| formula | symmetry | theory | static permittivity |
|---|---|---|---|
| SnNiF₅ | C2/c, No. 15 | ML-r2SCAN and HSE06 | 8.3 |
| CaAs₃O₈ | C2/m, No. 12 | ML-PBEsol+U | 11.8 |
| CdCs₃I₅ | I4/mcm, No. 140 | ML-r2SCAN and r2SCAN+rVV10 | 6.6 |
| Ga₁₄Ca₁₂O₃₃ | P2₁/c, No. 14 | ML-r2SCAN | 10.8 |
| MoO(AsO4) | Cc | ML-r2SCAN+U, with HSE06's ε∞ | 9.6 |
| ZnH4C4O4 | C2/c | ML-r2SCAN | 3.86 |
| Bi₂PdFr₂ | Cmcm, No. 63 | ML-r2SCAN and r2SCAN+rVV10 | 13.7 |
| BiCuTe₃ | P2₁/c, No. 14 | ML-r2SCAN | 46.5 |
| LiBa2ReO6 | I4/m | ML-r2SCAN | 24.6 |
| Cs₄PoO₅ | P4₁22, No. 91 | ML-r2SCAN | 10.0 |
| V₂K₂O₇ | C2/m, No. 12 | ML-r2SCAN and HSE06 | 7.1 |
| Ag₅Sb₂As₃O₁₀ | P31m, No. 157 | ML-r2SCAN | 11.7 |
| Y₂O₄ | C2/m, No. 12 | ML-r2SCANh | 11.1 |
| TlFeO3 | P21 | ML-r2SCAN | 21.5 |
| SnZn₂SiN₄ | I4̄, No. 82 | ML-r2SCAN | 10.5 |
| AlTa₂LaO₈ | P2/c, No. 13 | ML-r2SCAN+U, with HSE06's ε∞ | 22.3 |
| ZrTe₃O₈ | Ia3̄, No. 206 | ML-r2SCAN | 30.5 |
| Al₂CoO₄ spinel | - | ML-r2SCAN+U, with HSE06's ε∞ | 8.6 |
| NdBa₂SbO₆ | Fm3̄m, No. 225 | ML-HSE06 | 25.1 |
| GaRbK₂As₂ | Ibam, No. 72 | ML-r2SCANh | 11.7 |
| Rb₃Fr₆Sb₅P₂ | F4̄3m, No. 216 | ML-r2SCAN and r2SCAN+rVV10 | 9.7 |
| SrSeO₃ | Pnma, No. 62 | ML-r2SCAN | 8.9 |
| Ca2MoN3 | P-1 | ML-r2SCAN | 16.5 |
| Sc₅TmN₆ | C2/m, No. 12 | ML-r2SCAN | 64.3 |
| Li2SrP4O12 | P4/nbm | ML-r2SCAN | 6.37 |
| SnSi3 | Aea2 | ML-r2SCAN and r2SCAN+rVV10 | 13.2 |
| CrNa₃O₄ | P2₁, No. 4 | ML-r2SCAN+U, with HSE06's ε∞ | 7.0 |
| PuFeBaO₆ | P3̄1c, No. 163 | ML-r2SCAN+U and HSE06 | 15.6 |
| Be₁₂Si₇Hg₃Ge₂₀As₃₂ | C2, No. 5 | ML-r2SCANh | 13.7 |
| Ir₄ReCa₅O₁₄ | Pbcm, No. 57 | ML-r2SCAN | 19.1 |
| LaAs₅O₉ | P6₃/m, No. 176 | ML-r2SCAN | 8.6 |
| NiYBaO₄ | C2/m, No. 12 | ML-PBEsol+U | 20.9 |